Neural-network predictions for possibly hypothetical materials:

ML-r²SCAN+rVV10 gives melt-quenched amorphous 80.2ZrO2–19.8La2O3 (mol%) (remark: a learned potential made the glass) a Young's modulus of elasticity of 114 GPa.

ML-DFT-r2SCAN predicts that a-Ni68W32 (remark: a learned potential made the glass; the modulus is about 15% above a fully relaxed glass's) has a Young's modulus of elasticity of 170 GPa.

ML-r²SCAN+rVV10 gives amorphous P20Ag5S75 (remark: a learned potential made the glass) a Young's modulus of elasticity of 14.7 GPa.

ML-r²SCAN+rVV10 predicts that melt-quenched amorphous 20.5In2O3–32.5TiO2–24.1ZnO–22.9GeO2 (mol%) (remark: a learned potential made the glass) has a Young's modulus of elasticity of 101 GPa.

ML-r²SCAN+rVV10 predicts that melt-quenched amorphous 63.7WO3–14.4B2O3–10.6P2O5–11.2ZnO (mol%) (remark: a learned potential made the glass) has a Young's modulus of elasticity of 37.5 GPa.

ML-r²SCAN+rVV10 gives melt-quenched amorphous C44B40Si16 (density 2.629 g/cm³) (remark: a learned potential made the glass) a Young's modulus of elasticity of 310 GPa.

ML-r²SCAN+rVV10 predicts that amorphous Ca44Al37Si19 oxide (remark: a learned potential made the glass) has a Young's modulus of elasticity of 84 GPa.

ML-r²SCAN+rVV10 predicts that melt-quenched amorphous B77C19N4 (density 2.525 g/cm³) (remark: a learned potential made the glass) has a Young's modulus of elasticity of 391 GPa.

ML-r²SCAN+rVV10 predicts that melt-quenched amorphous Ge41Sn11Te48 (remark: a learned potential made the glass) has a Young's modulus of elasticity of 30.9 GPa.

ML-r²SCAN+rVV10 gives amorphous Sn64Ga23In13 oxide (remark: a learned potential made the glass) a Young's modulus of elasticity of 128 GPa.

ML-r²SCAN+rVV10 predicts that amorphous Ga24Ge60Se16 (remark: a learned potential made the glass) has a Young's modulus of elasticity of 77 GPa.

ML-r²SCAN+rVV10 predicts that amorphous Fe54La21Ge20Hf5 oxide (remark: a learned potential made the glass) has a Young's modulus of elasticity of 87 GPa.

ML-DFT-r2SCAN predicts that amorphous B68Mo17W9Si6 (remark: a learned potential made the glass; the modulus is about 15% above a fully relaxed glass's) has a Young's modulus of elasticity of 264 GPa.

ML-r²SCAN+rVV10 gives melt-quenched amorphous B61N39 (density 2.359 g/cm³) (remark: a learned potential made the glass) a Young's modulus of elasticity of 251 GPa.

ML-r²SCAN+rVV10 predicts that melt-quenched amorphous 70.1GeO2–29.9Nb2O5 (mol%) (remark: a learned potential made the glass) has a Young's modulus of elasticity of 53 GPa.

ML-r²SCAN+rVV10 predicts that amorphous Si71Ca29 oxynitride with 26% N (remark: a learned potential made the glass) has a Young's modulus of elasticity of 95 GPa.

ML-r²SCAN+rVV10 gives melt-quenched amorphous Sb67Te33 (remark: a learned potential made the glass) a Young's modulus of elasticity of 26.1 GPa.

ML-r²SCAN+rVV10 gives melt-quenched amorphous 48.1B2O3–51.9HfO2 (mol%) (remark: a learned potential made the glass) a Young's modulus of elasticity of 74 GPa.

ML-r²SCAN+rVV10 predicts that amorphous Al82W18 oxide (remark: a learned potential made the glass) has a Young's modulus of elasticity of 120 GPa.

ML-r²SCAN+rVV10 predicts that melt-quenched amorphous 54.5MgO–21.2Al2O3–24.2SnO2 (mol%) (remark: a learned potential made the glass) has a Young's modulus of elasticity of 136 GPa.

ML-r²SCAN+rVV10 predicts that melt-quenched amorphous Sn9Te70Ga21 (remark: a learned potential made the glass) has a Young's modulus of elasticity of 24.0 GPa.

ML-r²SCAN+rVV10 gives melt-quenched amorphous 50.8B2O3–18.6La2O3–30.5GeO2 (mol%) (remark: a learned potential made the glass) a Young's modulus of elasticity of 59 GPa.

ML-r²SCAN+rVV10 predicts that amorphous Si65Ti19La16 oxide (remark: a learned potential made the glass) has a Young's modulus of elasticity of 69 GPa.

ML-r²SCAN+rVV10 gives melt-quenched amorphous C41Si49H10 (density 2.109 g/cm³) (remark: a learned potential made the glass) a Young's modulus of elasticity of 134 GPa.